## β-Ga1.25Al0.75O3/β-AlGaO3 interface, pseudomorphic on β-Al1.5In0.25Ga0.25O3(010)
an ML model of a dielectric-dependent hybrid + SOC results
remark: this method failed a lab check
valence band lineup (β-Al0.75Ga1.25O3 measured from β-AlGaO3): 0.03 eV

## β-AlGaO3/β-Ga0.5Al1.5O3 interface, pseudomorphic on β-AlIn0.25Ga0.75O3(−201)
an ML model of a dielectric-dependent hybrid + SOC results
remark: this method failed a lab check
valence band lineup (β-AlGaO3 measured from β-Al1.5Ga0.5O3): 0.19 eV

## β-Al1.5Ga0.5O3/β-Al1.25Ga0.75O3 on β-Al0.25In0.25Ga1.5O3(010)
an ML model of a dielectric-dependent hybrid + SOC results
remark: this method failed a lab check
valence band lineup (β-Al1.5Ga0.5O3 measured from β-Al1.25Ga0.75O3): -0.07 eV

## NaSbO3/BaTiO3 interface, pseudomorphic on Sr0.5Pb0.5Zr0.5Ti0.5O3(001)
an ML model of a dielectric-dependent hybrid + SOC results
remark: this method failed a lab check
valence band lineup (NaSbO3 measured from BaTiO3): -0.80 eV

## LaScO3/BaTiO3 interface, pseudomorphic on AgNbO3(001)
an ML model of a dielectric-dependent hybrid + SOC results
remark: this method failed a lab check
valence band lineup (LaScO3 measured from BaTiO3): -0.21 eV

## SrZrO3/BaSnO3 interface, pseudomorphic on PbSnO3(001)
an ML model of a dielectric-dependent hybrid + SOC results
remark: this method failed a lab check
valence band lineup (SrZrO3 measured from BaSnO3): 0.05 eV

## β-AlIn0.25Ga0.75O3/β-Al1.5In0.25Ga0.25O3 on β-AlIn0.25Ga0.75O3(010)
an ML model of a dielectric-dependent hybrid + SOC results
remark: this method failed a lab check
valence band lineup (β-AlIn0.25Ga0.75O3 measured from β-Al1.5In0.25Ga0.25O3): 0.12 eV

## KTaO3/NaNb0.25Ta0.75O3 interface, pseudomorphic on SrSnO3(001)
an ML model of a dielectric-dependent hybrid + SOC results
remark: this method failed a lab check
valence band lineup (KTaO3 measured from NaTa0.75Nb0.25O3): -0.06 eV

## Sr0.5Pb0.5Zr0.5Sn0.5O3/Pb0.5Sr0.5SnO3 interface, pseudomorphic on SrZrO3(001)
an ML model of a dielectric-dependent hybrid + SOC results
remark: this method failed a lab check
valence band lineup (Sr0.5Pb0.5Zr0.5Sn0.5O3 measured from Sr0.5Pb0.5SnO3): 0.22 eV

## NaTaO3/SrGeO3 interface, pseudomorphic on AgTaO3(001)
an ML model of a dielectric-dependent hybrid + SOC results
remark: this method failed a lab check
valence band lineup (NaTaO3 measured from SrGeO3): -0.45 eV

## β-Ga1.5In0.5O3/β-In0.5Al1.5O3 interface, pseudomorphic on β-Al0.25In0.25Ga1.5O3(001)
an ML model of a dielectric-dependent hybrid + SOC results
remark: this method failed a lab check
valence band lineup (β-In0.5Ga1.5O3 measured from β-Al1.5In0.5O3): 0.38 eV

## AgNbO3/PbTiO3 interface, pseudomorphic on BiAl0.25Sc0.75O3(001)
an ML model of a dielectric-dependent hybrid + SOC results
remark: this method failed a lab check
valence band lineup (AgNbO3 measured from PbTiO3): -0.25 eV

## KNbO3/BaZrO3 interface, pseudomorphic on LaYO3(001)
an ML model of a dielectric-dependent hybrid + SOC results
remark: this method failed a lab check
valence band lineup (KNbO3 measured from BaZrO3): 0.59 eV

## β-AlGa0.75In0.25O3/β-Ga0.5Al1.5O3 interface, pseudomorphic on β-Al0.5Ga1.5O3(001)
an ML model of a dielectric-dependent hybrid + SOC results
remark: this method failed a lab check
valence band lineup (β-AlIn0.25Ga0.75O3 measured from β-Al1.5Ga0.5O3): 0.19 eV

## PbTi0.5Hf0.5O3/Ca0.5Ba0.5SnO3 interface, pseudomorphic on AgNbO3(001)
an ML model of a dielectric-dependent hybrid + SOC results
remark: this method failed a lab check
valence band lineup (PbHf0.5Ti0.5O3 measured from Ba0.5Ca0.5SnO3): 1.73 eV

## K0.5Na0.5TaO3/K0.5Ag0.5Ta0.5Sb0.5O3 on K0.5Na0.5TaO3(001)
an ML model of a dielectric-dependent hybrid + SOC results
remark: this method failed a lab check
valence band lineup (K0.5Na0.5TaO3 measured from K0.5Ag0.5Ta0.5Sb0.5O3): -0.08 eV

## β-Ga2O3/β-Ga0.75Al1.25O3 interface, pseudomorphic on β-Al1.25In0.25Ga0.5O3(010)
an ML model of a dielectric-dependent hybrid + SOC results
remark: this method failed a lab check
valence band lineup (β-Ga2O3 measured from β-Al1.25Ga0.75O3): 0.07 eV

## β-In0.5Al0.5GaO3/β-Ga1.25Al0.75O3 interface, pseudomorphic on β-Ga2O3(−201)
an ML model of a dielectric-dependent hybrid + SOC results
remark: this method failed a lab check
valence band lineup (β-Al0.5In0.5GaO3 measured from β-Al0.75Ga1.25O3): 0.51 eV

## PbZr0.25Hf0.75O3/CaZrO3 on PrScO3(001)
an ML model of a dielectric-dependent hybrid + SOC results
remark: this method failed a lab check
valence band lineup (PbZr0.25Hf0.75O3 measured from CaZrO3): 1.18 eV

## KNbO3/PbSnO3 interface, pseudomorphic on AgNbO3(001)
an ML model of a dielectric-dependent hybrid + SOC results
remark: this method failed a lab check
valence band lineup (KNbO3 measured from PbSnO3): -0.52 eV

## K0.5Na0.5TaO3/BiGa0.5Y0.5O3 on Ba0.5Pb0.5TiO3(001)
an ML model of a dielectric-dependent hybrid + SOC results
remark: this method failed a lab check
valence band lineup (K0.5Na0.5TaO3 measured from BiGa0.5Y0.5O3): -1.00 eV

## β-Al1.5In0.25Ga0.25O3/β-Al0.25In0.25Ga1.5O3 interface, pseudomorphic on β-Al0.25Ga1.75O3(−201)
an ML model of a dielectric-dependent hybrid + SOC results
remark: this method failed a lab check
valence band lineup (β-Al1.5In0.25Ga0.25O3 measured from β-Al0.25In0.25Ga1.5O3): -0.31 eV

## β-AlGaO3/β-In0.5Al1.5O3 interface, pseudomorphic on β-Al0.5Ga1.5O3(−201)
an ML model of a dielectric-dependent hybrid + SOC results
remark: this method failed a lab check
valence band lineup (β-AlGaO3 measured from β-Al1.5In0.5O3): -0.19 eV

## SrHfO3/KSbO3 interface, pseudomorphic on K0.5Ag0.5TaO3(001)
an ML model of a dielectric-dependent hybrid + SOC results
remark: this method failed a lab check
valence band lineup (SrHfO3 measured from KSbO3): 0.06 eV